Approximate values from a learned model for possibly hypothetical materials (not calculations)

Pt (100) deposited on Tl2PtCl6 (111) was studied in ML-r2SCAN+rVV10 with HSE06 band edges (remark: this method failed a lab check), where its n-type Schottky barrier equals 0.45 eV.
Within ML-r2SCAN+rVV10 with HSE06 band edges, fcc Co (111) deposited on Sr4P2O (001), lattice match 4 (remark: this method failed a lab check) is found to have an n-type Schottky barrier of 0.25 eV.
Within ML-r2SCAN+rVV10 with HSE06 band edges, MgCu2 (100) deposited on HoN (100) (remark: this method failed a lab check; 4f levels left out) is found to have an n-type Schottky barrier of -0.15 eV.
I41/amd Mo2N(101) on P42/mmc PtS(101) was studied in ML-r2SCAN+rVV10 with HSE06 band edges (remark: this method failed a lab check), where its n-type Schottky barrier equals 0.83 eV.
P63/mmc Mg(0001) on Fm-3m MgS(100) was studied in ML-r2SCAN+rVV10 with HSE06 band edges (remark: this method failed a lab check), where its n-type Schottky barrier equals 1.12 eV.
TiSi2 (010) (Fddd) deposited on tetragonal HfO2 (101) was studied in ML-r2SCAN+rVV10 with HSE06 band edges (remark: this method failed a lab check), where its n-type Schottky barrier equals 1.96 eV.
TiIr3 (111) deposited on cubic CuI (111)A, lattice match 2 was studied in ML-r2SCAN+rVV10 with HSE06 band edges (remark: this method failed a lab check), where its n-type Schottky barrier equals 1.70 eV.
TaC (100) deposited on LiCl (100) was studied in ML-r2SCAN+rVV10 with HSE06 band edges (remark: this method failed a lab check), where its n-type Schottky barrier equals 3.32 eV.
Within ML-r2SCAN+rVV10 with HSE06 band edges, NbIr (110) deposited on Ba3In2O6 (001) (remark: this method failed a lab check) is found to have an n-type Schottky barrier of -0.41 eV.
TiN (100) deposited on Ta2O5 (110) was studied in ML-r2SCAN+rVV10 with HSE06 band edges (remark: this method failed a lab check), where its n-type Schottky barrier equals 0.79 eV.
Ti3SiC2 (0001) deposited on K2PtS2 (001) was studied in ML-r2SCAN+rVV10 with HSE06 band edges (remark: this method failed a lab check), where its n-type Schottky barrier equals 1.34 eV.
Within ML-r2SCAN+rVV10 with HSE06 band edges, PtIn2 (110) deposited on BaZrO3 (100), lattice match 2 (remark: this method failed a lab check) is found to have an n-type Schottky barrier of 1.43 eV.
Within ML-r2SCAN+rVV10 with HSE06 band edges, Pm-3m Pd3Sn(100) on P63/mmc MoSe2(0001) (remark: this method failed a lab check) is found to have an n-type Schottky barrier of 0.61 eV.
I4/mcm W5Si3(110) on P4mm BaTiO3(110) was studied in ML-r2SCAN+rVV10 with HSE06 band edges (remark: this method failed a lab check), where its n-type Schottky barrier equals -0.01 eV.
P-3m1 Ta2C(01-11) on F-43m AlAs(110) was studied in ML-r2SCAN+rVV10 with HSE06 band edges (remark: this method failed a lab check), where its n-type Schottky barrier equals 0.59 eV.
Within ML-r2SCAN+rVV10 with HSE06 band edges, HoRh (110) deposited on SrBiO3 (10-1) (remark: this method failed a lab check; 4f levels left out) is found to have an n-type Schottky barrier of -0.20 eV.
Within ML-r2SCAN+rVV10 with HSE06 band edges, LaBi (100) deposited on Cs2ZrCl6 (100) (remark: this method failed a lab check) is found to have an n-type Schottky barrier of 0.76 eV.
Within ML-r2SCAN+rVV10 with HSE06 band edges, FeAl6 (001) deposited on InBO3 (10-14) (remark: this method failed a lab check) is found to have an n-type Schottky barrier of 0.60 eV.
Ag (111) deposited on Ar (111), lattice match 4 was studied in ML-r2SCAN+rVV10 with HSE06 band edges (remark: this method failed a lab check), where its n-type Schottky barrier equals 3.56 eV.
Within ML-r2SCAN+rVV10 with HSE06 band edges, HfIr3 (110) deposited on CaMg2Bi2 (0001) (remark: this method failed a lab check) is found to have an n-type Schottky barrier of 0.55 eV.
P63/mmc Ta2AlC(0001) on Pnma YScO3(110) was studied in ML-r2SCAN+rVV10 with HSE06 band edges (remark: this method failed a lab check), where its n-type Schottky barrier equals 2.16 eV.
Within ML-r2SCAN+rVV10 with HSE06 band edges, BaPd (010) deposited on PtS (101) (remark: this method failed a lab check) is found to have an n-type Schottky barrier of 0.67 eV.
Within ML-r2SCAN+rVV10 with HSE06 band edges, Pm-3m LaSn3(110) on Pc Ag2ZnSiS4(010) (remark: this method failed a lab check) is found to have an n-type Schottky barrier of 1.02 eV.
Pnma Cr3C2(001) on Fm-3m SrSe(100) was studied in ML-r2SCAN+rVV10 with HSE06 band edges (remark: this method failed a lab check), where its n-type Schottky barrier equals 0.41 eV.